Surrogate-model predictions

| Crystal | Functional | Remark | Interface separation energy [J m-2] |
|---|---|---|---|
| hexagonal Nb3S4(11-20)/cubic LaPb3(100) stack | estimated r2SCAN+rVV10 | - | 1.25 |
| hexagonal C(0001)/orthorhombic CdP2(110) stack | estimated r2SCAN+rVV10 | this method failed a lab check: work of separation | 0.28 |